Compound, Symmetry, Case, Method, Remark, Result
monoclinic TaAs₂(201̄)/orthorhombic Ca₂Ga₂O₅(110) interface, -, -, ML-r2SCAN+rVV10 with HSE06 band edges, this method failed a lab check, electron barrier 2.0 eV
monolayer BiOBr on RhTe2, -, -, ML-r2SCAN+rVV10 with HSE06 band edges, this method failed a lab check, electron barrier 0.2 eV
La2Zr3Pt2, C2/m, -, ML-DFT-r2SCAN, -, predicted band gap 0.0 eV
CaSr₂O₃, "P3̄m1, trigonal", lithium substituting for calcium (LiCa), ML-r2SCAN with HSE06 band edges, further charges may be stable, transition level above valence band (0/-1) 1.0 eV
amorphous (TiO₂)₀.₆₁₁(Al₂O₃)₀.₂₉₉(In₂O₃)₀.₀₉, -, -, ML-DFT-r2SCAN, a learned potential made the glass, static dielectric constant 17
CeScS, "Pnma, orthorhombic", (201) surface plane, ML-DFT-r2SCAN, -, surface energy 1.0 J/m2
Al₂Ir, "Cmmm, orthorhombic", (311) surface plane, ML-DFT-r2SCAN, -, surface energy 1.6 J/m2
1L-Bi₂Se₃/NbC(100) interface, -, -, ML-r2SCAN+rVV10 with HSE06 band edges, this method failed a lab check, electron barrier -0.9 eV
H2SbOF5, I4mm, -, ML-DFT-HSE06, -, predicted band gap 6.3 eV
Zr₅GePd₃N₇, "Pm3̄m, cubic", -, ML-DFT-r2SCAN, -, predicted band gap 0.0 eV
Y₁₅SrSi₁₆, "Cmm2, orthorhombic", -, ML-DFT-r2SCAN, -, energy of formation -0.9 eV/atom
Mn₃Nb, "Pmmn, orthorhombic", (102) surface plane, ML-DFT-PBEsol, -, surface energy 3.2 J/m2